Compound; Space group; System; Method; Remark; Result
NiPdGe(112) surface; #62; -; ML-r2SCAN; -; surface formation energy 1.42 J/m²
Sr2Zn3P2Te2; I4/mmm; -; ML-r2SCAN; -; electron band mass 0.266 m_e
PdAg3; I4/mmm; (213) surface; ML-r2SCAN; -; surface formation energy 1.19 J/m²
ML ZrNCl contacted by HfTe2; -; -; ML-r2SCAN+rVV10; -; unrelaxed W_sep 0.20 J/m²
Sc4InC2Se; #187; -; ML-r2SCAN; -; shear modulus μ 66 GPa
amorphous silicon boron oxynitride (Si0.67B0.33O1.289N0.364); -; -; ML-r2SCAN+rVV10; a learned potential made the glass; ΔE_form -2.35 eV atom⁻¹
bilayer Sb3Te4; -; -; ML-r2SCAN+rVV10; this method failed a lab check; energy per unit area required to separate the layers 0.353 J/m²
Ca2Sc4CoSe5(100) surface; #10; -; ML-r2SCAN; -; surface formation energy 0.58 J/m²
antiperovskite Ni3InN(110) surface; -; -; ML-r2SCAN; -; surface formation energy 1.53 J/m²
Sr3(PO4)2 (strontium phosphate); #14; -; ML-HSE06; -; estimated band gap 6.89 eV
CdS (10-10)–VSi2 interface; -; -; ML-r2SCAN with HSE06 band edges; this method failed a lab check; n-type Schottky barrier 0.17 eV
HgZnBeTe3(010) surface; #20; -; ML-r2SCAN+rVV10; -; surface formation energy 0.38 J/m²